formula & symmetry & theory & conduction-band density-of-states effective mass [m_0] \\
\hline
orthorhombic Cs6NbTlAs4 & Pnma, #62 & ML-r2SCAN+rVV10 & 3.3 \\
tetragonal CdCuHg3I6Br & I-4, #82 & ML-r2SCAN+rVV10 & 0.245 \\
trigonal AcZrNbO6 & P-31c, #163 & ML-DFT (r2SCAN) & 8.0 \\
monoclinic Cs3Pb2USe6 & C2/m, #12 & ML-r2SCAN+rVV10 & 11.7 \\
trigonal InSiO3 & P-31m, #162 & ML-DFT (r2SCAN) & 0.39 \\
double perovskite Sr2GdSbO6 & - & ML-DFT (r2SCAN) & 0.58 \\
monoclinic Mg3Te2S & Cc, #9 & ML-r2SCAN+rVV10 & 0.229 \\
triclinic Cs6Ge3H5F7 & P-1, #2 & ML-r2SCAN+rVV10 & 2.7 \\
AcRhH6 & R-3m & ML-DFT (r2SCAN) & 1.22 \\
triclinic NaMgH2Br8 & P-1, #2 & ML-r2SCAN+rVV10 & 8.6 \\
cubic CaLa3Ho3ThC6 & I213, #199 & ML-DFT (r2SCAN) & 1.09 \\
KCaSnCl5 & C2/c & ML-r2SCAN+U+rVV10 & 2.68 \\
monoclinic C10H16FNO4 & P21/m, #11 & ML-r2SCAN+rVV10 & 7.6 \\
monoclinic C14H14CdN2Se5S2 & C2/c, #15 & ML-r2SCAN+rVV10 & 5.4 \\
orthorhombic NaB6C & Amm2, #38 & ML-DFT (r2SCAN) & 0.67 \\
Sr3YU2O9 & Cm & ML-r2SCAN+U & 5.8 \\